# Properties predicted by machine learning for known or invented materials

* ZrAu gate on a-Al₂O₃: ML-DFT-r2SCAN (remark: a learned potential made the glass) unrelaxed work of separation 2.19 J m-2